ML-DFT (r2SCAN) predicts that Dy2Ti2Mn7Zn (P4/mmm) has a formation energy of -0.08 eV per atom.

ML-r2SCAN+rVV10 gives a-Sc0.58Y0.42Ox (remark: a learned potential made the glass) a density of 4.46 g/cm³.

ML-DFT (r2SCAN) gives a (100) slab of La2PdPtAu intermetallic (P2_1/m, No. 11) a work function of 3.15 eV.

ML-DD-RSH-CAM gives N incorporated on the Se sublattice (N(Se)) in indium selenide InSe (P6_3/mmc, No. 194) (remark: further charges may be stable) a transition level above valence band (0/-1) of 0.71 eV.